However they are worded, all statements below give machine-learned estimates of the named method's results, not calculations or measurements. Some random noise has been added.

Surrogate r2SCAN meta-GGA film-substrate work of separation (including relaxation, with the impurity remaining on the surface where it is more stable) for Ag(111) on LaInO3(010) with a sheet density of 1.1e15 F atoms per cm² where the two meet (remark: not checked against measurements): 1.92 J/m².
This section concerns Ni at an interstitial site at the buried interface of Zr0.8Sc0.2O1.9-covered Ge(100) (remark: an idealized interface; a learned potential made the glass), whose dopant segregation energy (positive if the dopant prefers the semiconductor interior to every interface site) in surrogate r2SCAN meta-GGA is 0.4 eV.
Evaluating the binding energy Eb (neutral defects, isolated defects minus complex) for the Cl-Ca pair (Cl_Si–Ca_Si) in diamond cubic Si (Fd3̄m) with surrogate HSE06 hybrid DFT gives 3.52 eV.
For the O vacancy paired with Sc in an interstitial position (V(O)–Sc(i)) in antiferrodistortive strontium titanate, the E_bind for neutral defects (> 0 is attractive) at the surrogate HSE06 hybrid DFT level of theory is about -0.1 eV.
The surrogate HSE06 hybrid DFT number for the binding energy E<sub>b</sub> (neutral pair from neutral constituents, > 0 is attractive) of a F<sub>i</sub>-Cu<sub>i</sub> pair in zinc blende SiGe (F-43m, No. 216, long-range-ordered alloy) is 1.0 eV.
For reference, the surrogate r2SCAN meta-GGA impurity-modified work of separation for the Ta(110)/BeO(11-20) stack with H at a dose of 5.7e14 cm^-2 between the layers (remark: not checked against measurements) is 0.6 J/m².
As for the Ag_Al-Sn_Al complex in rhombohedral LaAlO3, the binding energy (positive if they attract) (between neutral defects) with surrogate HSE06 hybrid DFT comes out at 4.3 eV.
Using surrogate HSE06 hybrid DFT, we find that the binding energy of the complex (neutral pair from neutral constituents, isolated defects minus complex) for the Li interstitial adjacent to Hf at the Si position in zinc-blende Si$_{0.5}$Ge$_{0.5}$ (F$\bar{4}$3m, No. 216, an ordered alloy) is about 0.6 eV.
System: Sn(100) on Nb-terminated Nb2AlC(0001) with 11.0 atoms/nm² of Cl where the two meet (remark: not checked against measurements); functional: surrogate r2SCAN meta-GGA; interfacial work of separation (both surfaces relaxed, impurity retained by the one that binds it more strongly): 0.2 J/m².
This section concerns a vacancy whose nearest neighbours include one Al and three P in diamond-cubic Ge (Fd-3m), whose full dissociation energy (cost of separating the cluster into a vacancy and individual dopants, all neutral) in surrogate HSE06 hybrid DFT is 4.2 eV.
For the Li$_{i}$–Na$_{i}$ pair in Si-I, the surrogate HSE06 hybrid DFT binding energy (neutral defects, positive = bound) is 0.8 eV.
With surrogate r2SCAN meta-GGA, the work of separation (relaxed separated slabs minus the joined interface, per unit area, with the impurity on its preferred side) for NiAl(110) on V2C(111) with 4.5 atoms/nm² of H trapped beneath the film (remark: not checked against measurements) is 2.0 J/m².
Here the segregation energy (minimum dopant energy over interface sites minus its energy within the semiconductor) for F at an interstitial site located at the Si(100)/Mg boundary (remark: an idealized interface) is given by surrogate r2SCAN meta-GGA as -2.90 eV.
Question: For TiN(001) in contact with rock salt-structured TaN(001) across an interface containing O at a dose of 1.3e15 cm^-2 (remark: this method has passed no lab check, and failed one on pairs that react), what is the relaxed work of adhesion in surrogate r2SCAN+rVV10? Answer: 2.0 J/m².
